Machine-learning estimates, not calculations

Crystal & Space group & System & Method & Result \\
\hline
α-quartz SiO2 & - & Ga in place of one Si atom next to a N interstitial & ML-predicted HSE06 & binding energy for Ga_Si(-1) + N_i(-1) → Ga_Si–N_i(-2) -1.19 eV \\
silicon & - & Re on Si's site next to Zn on Si's site & surrogate HSE06 & neutral binding energy 2.88 eV \\
HfO$_{2}$ & #29 & complex of antisite Hf on the O sublattice and vanadium at an interstitial site & estimated HSE & binding energy (Hf$_\text{O}^{×}$ + vanadium$_\text{i}^{•}$ ⇌ (Hf$_\text{O}$-vanadium$_\text{i}$)$^{•}$, isolated defects minus complex) 1.47 eV \\
β-Si3N4 & - & complex of one Nb atom in place of a host Si atom and one Zn atom in place of a host Si atom at nearest-neighbour separation & ML-predicted HSE06 & pair binding energy at total charge 0 0.93 eV \\
α-GaN & - & P on the Ga sublattice as a nearest neighbour of a single N interstitial & ML-estimated HSE06 & binding energy (positive if they attract) (between neutral defects) 2.84 eV \\
β-Ga2O3 & - & complex of La at a Ga site and a H atom at an interstitial site & surrogate HSE06 & pair binding energy for a Fermi level at the host's own trapped hole's level -0.06 eV \\
wurtzite ZnO & - & complex of hafnium in place of one zinc atom and tellurium in place of one oxygen atom & ML-estimated HSE06 & binding energy for all-neutral constituents 0 eV \\
zinc-blende SiGe & - & first-neighbour pair formed by the B_Si substitutional defect and Li occupying one Ge site, an ordered alloy & ML-predicted HSE06 & energy gain upon B_Si(-1) + Li_Ge(-2) → B_Si–Li_Ge(-3) -0.64 eV \\
h-BN & P63/mmc & interstitial Fe atom as a nearest neighbour of Ge at a site normally held by B & ML-HSE06 & binding energy (positive if they attract) (Ge_B(-1) + Fe_i(+1) → Ge_B–Fe_i(0)) 2.21 eV \\